## Zr3In on Ga2AsP(110)
ML-DFT (r2SCAN) results
interface energy: -0.51 J/m²

## monoclinic WSi2O7 [C2]
ML-hybrid DFT (HSE06) results
electronic permittivity: 3.15

## hexagonal ZnSr3O9·3H2O [P-6]
ML-DFT (r2SCAN) results
electronic permittivity: 2.71

## a-Si-B-C (33 at.% B and 13 at.% C, balance Si, ρ = 2.315 g/cm³)
ML-r2SCAN+rVV10 results
remark: a learned potential made the glass
formation energy: 0.33 eV/atom